Estimates from a network trained on simulations for known or invented materials (not first-principles results).

When CsInTe2 (I4/mcm) is calculated with ML-r2SCAN, the optical permittivity ε_opt is 6.03.

We ran ML-HSE06 on a (100) slab of BaGaInSe₄ (P4/nbm) (from the bulk band edges) and found that its VBM depth below vacuum is 6.48 eV.

We ran ML-r2SCAN on SrBi₂SiO₆ (P2₁/c) and found that its average lattice thermal conductivity κL at 300 K without isotope scattering (Boltzmann transport equation, r2SCAN) is 1.40 W/(m K).

When AuSn on top of InGaAs₂(001) is calculated with ML-r2SCAN, the interfacial energy per unit area (γ_int) is 0.62 J/m2.